Machine-learning estimates, not calculations

* alpha-alumina (space group #167), Hf dopant on an Al site complexed with interstitial Cu: ML-HSE06 hybrid DFT binding energy (positive if they attract) (Fermi level at the valence band's top) -1.12 eV
* ferroelectric orthorhombic hafnium oxide, Cu dopant on a Hf site complexed with a Lu dopant on a Hf site: ML-estimated HSE06 hybrid DFT binding energy (positive if they attract) (Cu_Hf(-2) + Lu_Hf(-1) → Cu_Hf–Lu_Hf(-3)) -0.07 eV
* hexagonal lanthanum oxide (space group #164), N dopant on an O site complexed with a P dopant on a La site: ML-HSE06 hybrid DFT binding energy (positive if they attract) (between neutral defects) 1.82 eV
* quartz (silica) (space group #154), Hf dopant on a Si site complexed with a S dopant on an O site: ML-estimated HSE06 hybrid DFT binding energy (positive if they attract) (Hf_Si(0) + S_O(0) → Hf_Si–S_O(0)) 0.08 eV